Machine-learning estimates, not calculations

{"formula": "Cu(111) on Ni2Si(100) (Co2Si structure)", "xc": "ML-r2SCAN+rVV10", "remark": "this method has passed no lab check, and failed one on pairs that react", "work of separation [J/m²]": 3.12}
{"formula": "L12 ThRh3(100)/tetragonal Zr2Si(211) stack", "xc": "ML-r2SCAN+rVV10", "work of separation [J/m²]": 5.02}
{"formula": "P63/mmc Ti2GaC(0001) on P-6m2 LiPd(10-11)", "xc": "ML-r2SCAN+rVV10", "work of separation [J/m²]": 3.44}
{"formula": "Fm-3m Co2MnAl(111) on Pm-3m MgAg(100)", "xc": "ML-r2SCAN+rVV10", "work of separation [J/m²]": 3.06}